- Ba4MoI2O12 (R-3m): ML-r²SCAN+U splitting between the top valence band and the next same-spin band 0.242 eV
- Ga16H20Gd2As20S2 (P-1): ML-r²SCAN+rVV10 splitting between the top valence band and the next same-spin band 0.072 eV
- Sr2AgPuO6 (C2/m): ML-r2SCAN splitting between the top valence band and the next same-spin band 0.127 eV
- CsSc7MnTe3S9 (Cmcm): ML-r²SCAN+rVV10 splitting between the top valence band and the next same-spin band 0.025 eV
- Mg14NiVO16 (Pmmm): ML-r²SCAN+U splitting between the top valence band and the next same-spin band 0.029 eV
- gadolinium fluorosulfide (P4/nmm): ML-r2SCAN splitting between the top valence band and the next same-spin band 0.015 eV
- SrLa2MnSe5 (I4/mcm): ML-r²SCAN+rVV10 splitting between the top valence band and the next same-spin band 0.013 eV
- BiCu2SbO6 (R3): ML-r²SCAN+U splitting between the top valence band and the next same-spin band 0.129 eV
- FrPuBrCl4 (C2/m): ML-r²SCAN+U splitting between the top valence band and the next same-spin band 0.070 eV
- K4FeHgSe4O12 (P-1): ML-r²SCAN+U splitting between the top valence band and the next same-spin band 1.288 eV
- VAs(SeO3)4 (P2_1/c): ML-r2SCAN splitting between the top valence band and the next same-spin band 0.005 eV
- CuNa2CrO4 (I-42m): ML-r²SCAN+U splitting between the top valence band and the next same-spin band 0.404 eV
- C8H8Cu3K2O16 (P-1): ML-r²SCAN+rVV10 splitting between the top valence band and the next same-spin band 0.011 eV
- IrCrHf2F11 (Pnnm): ML-r²SCAN+U splitting between the top valence band and the next same-spin band 0.005 eV
- Sr3PbNiO6 (R-3c): ML-r²SCAN+U splitting between the top valence band and the next same-spin band 0.000 eV
- Li2MgMnBr6 (R3): ML-r²SCAN+U splitting between the top valence band and the next same-spin band 0.006 eV